1. monoclinic Mg2PtLi (space group P21/m): ML-DFT-r2SCAN formation energy -0.61 eV per atom
2. rhombohedral LiBaLaTeO6 (space group R3): ML-DFT-r2SCAN formation energy -2.49 eV per atom
3. LaMg5Ag2 (space group Ima2): ML-DFT-r2SCAN formation energy -0.16 eV per atom
4. rhombohedral Pd4As3Se5 (space group R3): ML-DFT-r2SCAN formation energy -0.36 eV per atom